compound, symmetry, case, method, lattice thermal conductivity [W/(m K)]
NaGe2N3, Cmc21, at 300 K, ML-r2SCAN, 33
Ra2YCu5S6, C2/m, at 300 K, ML-r2SCAN, 1.2
YbOCl, P4/nmm, at 300 K, ML-r²SCAN+rVV10, 6
Ba2MnTiO6, Fm-3m, at 300 K, ML-r²SCAN+U, 9